If I recall correctly, ScIr3Se6 (Pnnm) has an ML-estimated high-frequency dielectric constant of 15.
Moreover, Cd0.84Pd0.16S has an ML-estimated band gap of 1.74 eV.
The ML-estimated band gap of Ba3CuIrS6 is 1.70 eV at ambient temperature.
Ba3MgNb2S9 — ML-estimated linear thermal expansion coefficient: 19.8 ×10⁻⁶ K⁻¹